Machine-learned estimates follow: all values approximate what the named method would give, and none is a calculation or measurement. Some random noise has been added.

The ML-estimated r2SCAN+rVV10 prediction for the relaxed work of separation (cost per unit area of detaching the film, with the impurity on the more favourable face) of Au(111) on O-ended PtCoO2(0001) (delafossite structure) with 4.2e14 H atoms per square centimetre where the two meet (remark: this method has passed no lab check, and failed one on pairs that react) is 0.37 J/m².
Checked the ML-estimated r2SCAN+rVV10 relaxed interfacial work of separation for the Nb(110)/HfN(110) (rock salt structure) junction incorporating 4.6e14 Cr atoms per square centimetre (remark: this method has passed no lab check, and failed one on pairs that react) and got 4.1 J/m².
Applied to the Ag(001)/PdCoO2(01-12) (delafossite structure) boundary decorated with Ti at an areal density of 8.1 nm^-2 (remark: not checked against measurements), ML-estimated r2SCAN gives the relaxed work of separation as about 0.45 J/m2.
For reference, the ML-estimated r2SCAN+rVV10 interfacial work of separation for TiAl(101) bonded to IrO2(100) (rutile structure) with 1.4e14 atoms/cm² of N in between (remark: this method has passed no lab check, and failed one on pairs that react) is 5.8 J/m².
With ML-estimated r2SCAN+rVV10, the work of separation for Rh(111) on Si3N4(0001) (α-silicon nitride structure) with 7.7e14 atoms/cm² of Cl trapped beneath the film (remark: this method failed its lab check) is 0.2 J/m².
In the case of the Cu(001)/MoSi2(001) (molybdenum disilicide structure) interface with B at an areal density of 11.7 nm^-2 (remark: this method has passed no lab check, and failed one on pairs that react), the work of adhesion (energy per area to part the interface into relaxed surfaces, leaving the impurity where the energy is lower) from ML-estimated r2SCAN+rVV10 is 3.2 J/m2.
Note on the Ag(001)/CoSi2(111) (fluorite structure) interface after the addition of Cr at 8.2 atoms per nm² (remark: not checked against measurements): work of adhesion (energy per area to part the interface into relaxed surfaces, leaving the impurity where the energy is lower) with ML-estimated r2SCAN is 2.07 J/m².
With ML-estimated r2SCAN+rVV10, the relaxed film-substrate work of separation for the Al(111)/TaB(111) (CrB structure) interface with 0.92 ML of B (remark: this method has passed no lab check, and failed one on pairs that react) is 2.64 J/m².
Note that the ML-estimated r2SCAN+rVV10 relaxed film-substrate work of separation for Pd(111) on wurtzite-type BeO(10-10) with 1.1e15 atoms/cm² of B between them (remark: this method failed a lab check: a work of adhesion's change between two substrates) is 0.6 J/m².
For Au(001) on CoSi(110) (FeSi structure) with 0.80 ML of Mg between them (remark: not checked against measurements), we find the ML-estimated r2SCAN relaxed work of separation (impurity left on the energetically preferred surface) to be about 2.2 J/m2.
In ML-estimated r2SCAN+rVV10, the work of separation (relaxed, with the impurity staying on whichever surface gives the lower energy) associated with the Sc(0001)-on-In2O3(110) (bixbyite structure) interface carrying O at a dose of 1.2e15 cm^-2 (remark: this method failed a lab check: a work of adhesion's change between two substrates) is 5.1 J/m2.
For the Cr(110)/Na2O(111) (antifluorite structure) interface after the addition of F at 8.7 atoms per nm² (remark: this method failed a lab check: a work of adhesion's change between two substrates), the interfacial work of separation expected from ML-estimated r2SCAN+rVV10 is 0.6 J/m2.
In the ML-estimated r2SCAN description of an interface holding Cl at an areal density of 7.5 nm^-2 between Au(001) and rock salt-type TiN(001) (remark: not checked against measurements), the relaxed separation work is 0.2 J/m2.
Density functional theory with ML-estimated r2SCAN puts the work of adhesion (energy per area to part the interface into relaxed surfaces, leaving the impurity where the energy is lower) for a film of Ru(0001) on B-ended aluminium diboride-type ZrB2(0001) with an amount of N equivalent to 0.46 ML at the interface (remark: not checked against measurements) at 2.25 J/m2.
For RuAl(110)/Al2O3(100) (β-gallia structure) with 8.2e14 C atoms per square centimetre between film and substrate (remark: this method failed a lab check: a work of adhesion's change between two substrates), the work of adhesion (energy per area to part the interface into relaxed surfaces, leaving the impurity where the energy is lower) expected from ML-estimated r2SCAN+rVV10 is 0.4 J/m2.
In this work, the work of separation (relaxed separated slabs minus the joined interface, per unit area, with the impurity on its preferred side) for an interface holding an amount of F equivalent to 0.40 ML between Ce(001) and TaSi2(10-11) (C40 structure) (remark: not checked against measurements) at the ML-estimated r2SCAN level is 2.3 J/m².
For the work of adhesion (energy per area to part the interface into relaxed surfaces, leaving the impurity where the energy is lower) of Sn(100) bonded to C54-type TiSi2(001) with 1.00 ML of N in between (remark: not checked against measurements), ML-estimated r2SCAN yields 0.3 J/m2.
For Pt3Sn(111)/fluorite-type CaF2(111) with 3.4e14 Cl atoms per square centimetre between film and substrate (remark: not checked against measurements), the relaxed separation energy per unit area expected from ML-estimated r2SCAN is about 0.0 J/m2.
